Surrogate-model predictions

compound, method, remark, work of separation [J/m²]
P6_3/mmc Hf (0001) grown on P6_3mc AlN (0001)A, ML-r2SCAN+rVV10, this method failed a lab check: work of separation, 3.62
P-3m1 PtSe2(0001) on I-42d CuGaS2(101), ML-r2SCAN+rVV10, this method failed a lab check: work of separation, 0.35
P4/mmm BaNb7O9 (001) grown on P-3m1 SrZn2As2 (10-11), ML-r2SCAN+rVV10, this method failed a lab check: work of separation, 1.01
Fddd TiGe2(001) on P3121 AlAsO4(0001), ML-r2SCAN+rVV10, this method failed a lab check: work of separation, 1.53
Fd-3m YIr2 (111) grown on Fm-3m CoSi2 (111), ML-r2SCAN+rVV10, -, 3.51
P4_2/nmc ZrO2 (101) grown on P-3m1 Pr2O2S (01-11), ML-r2SCAN+rVV10, -, 1.06
P6/mmm SrPd5 (0001) grown on Fm-3m TaC (100), ML-r2SCAN+rVV10, -, 2.93
Cu3Au (111)/cubic perovskite-type SrMoO3 (110) interface, ML-r2SCAN+rVV10, "this method has passed no lab check, and failed one on pairs that react", 1.42
Im-3m Fe(111) on Fm-3m Ir2P(111), ML-r2SCAN+rVV10, -, 5.03
R-3m Ti5Al2C3(0001) on Fm-3m Pd(100), ML-r2SCAN+rVV10, -, 5.49
Pm-3m AuZn (110) grown on I4_1/amd HfSiO4 (110), ML-r2SCAN+rVV10, this method failed a lab check: work of separation, 0.7
P6_3mc Ru7B3 (0001) grown on I4/mcm RbN3 (100), ML-r2SCAN+rVV10, this method failed a lab check: work of separation, 1.21
Ce (001)/CrB-type TaB (111) interface, ML-r2SCAN+rVV10, "this method has passed no lab check, and failed one on pairs that react", 3.45
Fm-3m Pd(111) on Fm-3m Pt(100), ML-r2SCAN+rVV10, -, 3.84
P4/mmm TiAl(001) on R-3m RbHoS2(0001), ML-r2SCAN+rVV10, this method failed a lab check: work of separation, 0.36
C2/c Pd5B2 (201) grown on I4_1/amd WB (001), ML-r2SCAN+rVV10, -, 3.56
Im-3m Nb (110) grown on P-43n Ag3PO4 (100), ML-r2SCAN+rVV10, this method failed a lab check: work of separation, 3.5
P6_3/mmc AlTi4N3 (0001) grown on P4_2/mnm CoGa3 (111), ML-r2SCAN+rVV10, -, 4.05
P6/mmm YGa2 (0001) grown on R-3m KNdTe2 (0001), ML-r2SCAN+rVV10, this method failed a lab check: work of separation, 0.49
I4/mcm W2B (101) grown on I4/mmm TiGa3 (112), ML-r2SCAN+rVV10, -, 3.88
Pm-3n W (110) grown on I4/mmm NbGa3 (101), ML-r2SCAN+rVV10, -, 4.94
Fm-3m HfC (100) grown on Fm-3m SrTe (100), ML-r2SCAN+rVV10, this method failed a lab check: work of separation, 0.56
P21/m ZrTe3(001) on R-3m BaGeF6(01-12), ML-r2SCAN+rVV10, this method failed a lab check: work of separation, 0.28
P-3m1 Ti2O (10-10) grown on Fm-3m MgO (100), ML-r2SCAN+rVV10, this method failed a lab check: work of separation, 1.78